Estimates, from a fitted model

Columns: ML-estimated band gap [eV]; ML-estimated bulk modulus [GPa]; ML-estimated atomic volume [Å^3]; ML-estimated energy of formation [eV/atom]; ML-estimated melting point [K]
K2Sn(AsSe3)2: 1.50 20.5 29 -0.61 750
Cu2ZnSn0.86Si0.14S4: 1.63 75 19.7 -0.60 1283
KEuGeO4: 3.31 73 15.3 -2.61 1602
Eu0.9Mn0.1S: 1.64 58 26 -2.32 1997
Rb2GeTe3: 1.20 13.1 40 -0.75 827
Na2Cd(SnS3)2: 2.61 23.7 26 -0.80 895
CsGaSe6Si2: 2.71 22.2 29 -0.87 1041
B4CBr6O: 4.13 10.1 26 -0.52 422